Surrogate-model predictions

Q: What does ML-r²SCAN+rVV10 give for R-3m Sr2NBr(0001) on Fm-3m KBr(110)?
A: The ideal work of separation is 0.5 J/m².

Q: What does ML-r²SCAN+rVV10 give for Zr (0001) on a Ta (111) substrate?
A: The ideal work of separation is 4.3 J/m².

Q: What does ML-r²SCAN+rVV10 give for HfN (100) on a monoclinic MoTe2 (001) substrate?
A: The ideal work of separation is 1.4 J/m².

Q: What does ML-r²SCAN+rVV10 give for Ni3Sn4 (001) on an As2O5 (100) substrate (remark: this method failed a lab check: work of separation)?
A: The ideal work of separation is 2 J/m².

Task: estimate the ML-r²SCAN+rVV10 result for Sr(111) on HfO2(−111) (baddeleyite structure) (remark: this method failed a lab check: a work of adhesion's change between two substrates).
Answer: ideal work of separation 1 J/m²

Task: estimate the ML-r²SCAN+rVV10 result for Ti8C5 (01-15) on a Nb (100) substrate.
Answer: ideal work of separation 3.5 J/m²

Task: estimate the ML-r²SCAN+rVV10 result for PrCd (100) on a ZnO (11-20) substrate (remark: this method failed a lab check: work of separation).
Answer: ideal work of separation 2.7 J/m²

Task: estimate the ML-r²SCAN+rVV10 result for P63/mmc Zn(0001) on Fm-3m Al(110).
Answer: ideal work of separation 1.3 J/m²

Task: estimate the ML-r²SCAN+rVV10 result for Cmce P(010) on P31c Si3N4(10-10).
Answer: ideal work of separation 0.8 J/m²

Task: estimate the ML-r²SCAN+rVV10 result for InSe (0001) (P6_3/mmc) on a SnSe2 (0001) substrate.
Answer: ideal work of separation 0.3 J/m²

Q: What does ML-r²SCAN+rVV10 give for Ir3Si (101) on a CaGa4O7 (100) substrate (remark: this method failed a lab check: work of separation)?
A: The ideal work of separation is 2.2 J/m².

Q: What does ML-r²SCAN+rVV10 give for Hf3Te2 (001) on a Ti5Te4 (110) substrate?
A: The ideal work of separation is 0.4 J/m².

Task: estimate the ML-r²SCAN+rVV10 result for TaSe3 (10-1) on a Rh (111) substrate.
Answer: ideal work of separation 1.2 J/m²

Q: What does ML-r²SCAN+rVV10 give for R-3m MoB2(10-14) on Cmcm NiB(110)?
A: The ideal work of separation is 4.1 J/m².

Task: estimate the ML-r²SCAN+rVV10 result for P63/mmc LiO(10-12) on Fm-3m SrS(100).
Answer: ideal work of separation 1 J/m²

Q: What does ML-r²SCAN+rVV10 give for YMg (110) on a Fe (100) substrate?
A: The ideal work of separation is 3.1 J/m².